# Estimates from a network trained on simulations

With ML-r2SCAN, we obtain for K4Rb2ZnNiO3 (P4/mmm) a K0 of 20.4 GPa.
Calculations on Sn (101) on PtCoO2 (01-12) with ML-r²SCAN+rVV10 (remark: this method failed a lab check) yield a separation work of 1.60 J/m^2.
Calculations on La4RuRh (C2/c, No. 15) with ML-r2SCAN yield a G of 13.0 GPa.
With ML-r²SCAN+rVV10, we obtain for the SnBr2 bilayer (remark: this method failed a lab check) an interfacial work of separation of 0.208 J/m^2.